Estimates, from a fitted model

For each compound: ML-estimated formation enthalpy [eV per atom]; ML-estimated bulk modulus B [GPa]; ML-estimated Debye temperature [K]; ML-estimated mean atomic volume [Å³]
Zr3Mn7 = -0.23 140 390 15.03
GdFe6Ni6 = -0.13 155 380 12.86
Bi2SeOI2 = -0.68 30.1 130 28.4
V3Pt2 = -0.42 239 350 14.21
Sc2ZnO4 = -3.3 173 600 11.83
Ge5O4 = -1.2 39.2 320 16.73
Cu0.736K0.184Mn2.07S4 = -0.75 66 290 18.50
NdHgI4 = -1.2 16.4 110 40.3